Machine-learning estimates, not calculations

According to ML-r2SCAN+rVV10, orthorhombic Pb2OClF(001) covered by cubic Cr(110) (remark: this method failed a lab check: work of separation) has an interfacial work of separation of 1.3 J/m².